Estimated by a model fitted to DFT

compound	symmetry	system	theory	remark	result
monoclinic ZrO2	P21/c	complex of an extra, interstitial Fe atom and a N interstitial	estimated HSE06	shallow levels aren't counted	-1/-2 thermodynamic level (from VBM) 4.33 eV
rutile SnO2	P42/mnm	C_O-Mg_Sn complex	surrogate HSE06	shallow levels aren't counted	+4/+2 level relative to the VBM 1.58 eV
zinc-blende CdTe	-	nearest-neighbor pair of substitutional C on the Cd sublattice and Br substituting for Te	ML-estimated HSE06	shallow levels aren't counted	energy of the +1/0 transition above the valence band top 1.51 eV
hexagonal GaN	-	nearest-neighbour pair of substitutional Te on the N site and a vacant N site	surrogate HSE06	shallow levels aren't counted	transition level above valence band (+2/+1) 2.33 eV
bulk 2H-MoS2	-	Si on the S site beside Si on the Mo site	ML-predicted HSE06	shallow levels aren't counted	ε(0/-1) above the valence band maximum 0.35 eV
cubic In2O3	-	Sc on In's site next to interstitial O	surrogate HSE06	shallow levels aren't counted	location of ε(0/-2) above the valence band edge 2.59 eV
wurtzite BeO	P63mc	substitutional Mg on the Be site with H at an interstitial site as its nearest neighbour	estimated HSE06	shallow levels aren't counted	energy of the -1/-3 transition above the valence band top 9.42 eV
wurtzite ZnO	P63mc	Ta_Zn substitution beside C at a Zn site	ML-predicted HSE06	shallow levels aren't counted	ε(+5/+3) referenced to the valence band edge 1.15 eV
4H-SiC	-	Ti_C substitution beside Te replacing a Si atom	ML-predicted HSE06	shallow levels aren't counted	position of the +1/0 level above the VBM 2.5 eV
HfZrO4	Pc	nearest-neighbor pair of interstitial Fe and O at a Zr site, an ordered alloy	surrogate HSE06	shallow levels aren't counted	transition level above valence band (0/-1) 3.12 eV
wurtzite AlN	-	complex of a single Si atom replacing N and one O atom in place of a host N atom at nearest-neighbour separation	ML-predicted HSE06	shallow levels aren't counted	position of the 0/-2 level above the VBM 5.38 eV
zircon, ZrSiO4	-	copper replacing a zirconium atom paired with a Co_i interstitial	surrogate HSE06	shallow levels aren't counted	+1/0 charge-state transition energy above the VBM 1.51 eV